Calculated results with some random noise added

wurtzite ZnO, silver at a zinc site paired with tin at a zinc site / approximate HSE06 / binding energy, neutral complex from neutral partners: 2.07 eV
beta-Ga2O3, complex of the C-on-O substitution and an extra Li atom between lattice sites at nearest-neighbour separation / approximate HSE06 (remark: the host may rearrange around C_O–Li_i(+3); the host may rearrange around C_O(+2)) / energy gain upon C_O(+2) + Li_i(+1) → C_O–Li_i(+3): -0.29 eV